ML-r2SCAN+rVV10 with HSE06 band edges gives an AlB₂ (0001) contact on NaF (100) (remark: this method failed a lab check) an electron barrier of 4.85 eV.